At the ML-r2SCAN meta-GGA level, Ba$_2$NbPt$_4$ [R3, rhombohedral] shows a ρ(300 K) of 73 μΩ·cm. At the ML-r2SCAN meta-GGA level, LaRh$_2$O$_2$ [Fddd, orthorhombic] shows a ρ(300 K) of 50 μΩ·cm. At the ML-r2SCAN meta-GGA level, Zr2SnN [R-3m] shows a ρ(300 K) of 22 μΩ·cm. At the ML-r2SCAN meta-GGA level, vanadium monoboride [Cmcm, orthorhombic] shows a ρ(300 K) of 10 μΩ·cm. According to ML-r2SCAN meta-GGA, Ni$_2$GaGe [Fm$\bar{3}$m, cubic] has a ρ(300 K) of 20 μΩ·cm. According to ML-DFT (PBEsol), Nb$_5$Al$_2$Mg$_3$ [P$\bar{1}$, triclinic] has a ρ(300 K) of 51 μΩ·cm. At the ML-r2SCAN meta-GGA level, Os2Ir5Al8 [Cmmm] shows a ρ(300 K) of 5 μΩ·cm. According to ML-r2SCAN meta-GGA, Yb$_4$Zn$_3$Si$_5$ [P$\bar{6}$m2, hexagonal] has a ρ(300 K) of 32 μΩ·cm.